Properties predicted by machine learning for real and hypothetical materials (not simulated directly).

Zn3Ta7Ba15Rb7O39 (Cc) by ML-HSE06 -> estimated electronic band gap 4.42 eV
Pd3Sn on top of O-terminated diamond (001) by ML-r2SCAN -> specific interface energy γ_i -0.55 J/m²
H8C6SN4O2 (Pmm2) by ML-r2SCAN+rVV10 -> shear modulus of elasticity 8.3 GPa
NbCu3Se2S2 (Cmm2), O_S center by ML-HSE06 (remark: further charges may be stable) -> (+/0) CTL above the VBM 0.01 eV
Zr (0001)/MgTiO3 (0001) stack by ML-r2SCAN+rVV10 (remark: this method failed a lab check) -> W_sep 2.41 J/m²
Sc4AsTe3 (Cmmm) by ML-r2SCAN -> electrical resistivity at 300 K 46.0 uOhm cm
CoNi2Si (P4/mmm), neutral V_Co center, Co-rich regime by ML-r2SCAN -> E_form 1.38 eV
melt-quenched amorphous 53.4ZrO2-33TiO2-13.6Bi2O3 (mol%) by ML-r2SCAN with HSE06's shift (remark: a learned potential made the glass; this method failed a lab check) -> estimated E_g (Tauc) 3.92 eV
Pb5O4 (P4/n) by ML-r2SCAN+rVV10 -> ΔH_f -1.07 eV per atom
SAs2 (P43212), (101) surface, from the bulk band edges by ML-r2SCAN -> valence band maximum below the vacuum level 5.49 eV
SnRhY2 (P21/m), (011) surface by ML-r2SCAN -> E_surf 1.11 J/m²
Ta2O5 (C2/c) by ML-r2SCAN -> average linear thermal expansion coefficient at 300 K 3.2 ×10⁻⁶ K⁻¹
W5Si3 on top of Si (111), with segregated Ti by ML-r2SCAN -> specific interface energy γ_i 0.91 J/m²
LaPd5 on top of CdSe (0001) by ML-r2SCAN -> specific interface energy γ_i -0.34 J/m²
Ra2MgB2O6 (R-3m), (10-11) surface by ML-r2SCAN -> E_surf 0.71 J/m²
β-In0.5Al0.5GaO3/β-Ga1.25Al0.75O3 heterostructure grown on β-Ga2O3(−201) by an ML model of a dielectric-dependent hybrid + SOC (remark: this method failed a lab check) -> barrier height for electrons going from β-Al0.5In0.5GaO3 to β-Al0.75Ga1.25O3 0.48 eV
C18H11N3O2 (P1) by ML-HSE06 -> estimated electronic band gap 2.77 eV
film of crystalline V3Os on a-Al2O3, with 7 interfacial O atoms per nm² by ML-r2SCAN (remark: a learned potential made the glass) -> unrelaxed W_ad 2.22 J/m²
Ca6Sb6PbO22 (Pnnm) by ML-HSE06 -> estimated electronic band gap 3.03 eV
melt-quenched amorphous Ge44As21S35 by ML-r2SCAN+rVV10 (remark: a learned potential made the glass) -> energy of formation -0.07 eV per atom
Al0.375Ga0.625As0.8125P0.1875/In0.25Al0.75As0.25P0.75 on ZnSe(001) by ML-HSE06 + SOC (remark: this method failed a lab check) -> barrier height for holes going from Al0.375Ga0.625As0.8125P0.1875 to In0.25Al0.75As0.25P0.75 0.46 eV
P63/mmc Ti(10-10) on R-3m B(01-12) by ML-r2SCAN+rVV10 with HSE06 band edges (remark: this method failed a lab check) -> barrier height Φ_Bn 1.00 eV
Ga3NiSr2 (Pmm2) by ML-r2SCAN -> unscreened plasma frequency 3.98 eV
Ca2Si5N8 (Pmn21) by ML-r2SCAN+rVV10 -> m_h 2.51 m₀
AlNbNi2 (P63/mmc), pair of Nb_Ni and Ni_Nb antisite defects, charge: 0 by ML-r2SCAN -> defect formation energy E_form of a closely spaced antisite pair 2.58 eV
Sr3Zn4Si2 (C2/m), (110) surface by ML-RPBE -> RPBE adsorption energy of H -0.42 eV
GaP0.0625As0.9375/AlP heterostructure grown on InP(001) by ML-HSE06 + SOC (remark: this method failed a lab check) -> barrier height for electrons going from GaAs0.9375P0.0625 to AlP -0.01 eV
Nb (Im-3m), Se at infinite dilution by ML-r2SCAN -> dissolution energy from the elemental solute -0.81 eV
melt-quenched amorphous Ge33As8S59 by ML-HSE06 (remark: a learned potential made the glass) -> estimated E_gap (excl. tail states) 2.65 eV
melt-quenched amorphous 70.6HfO2-14.1La2O3-11.8ZrO2-3.5Y2O3 (mol%) by ML-r2SCAN with HSE06's shift (remark: a learned potential made the glass; this method failed a lab check) -> estimated E_g (Tauc) 5.42 eV
Mn2Ra3Ba2Si2Se7 (I4cm) by ML-r2SCAN+rVV10 -> estimated electronic band gap 1.11 eV
Ca2OCl2 (P21/c), (100) surface by ML-r2SCAN -> valence band maximum below the vacuum level 6.33 eV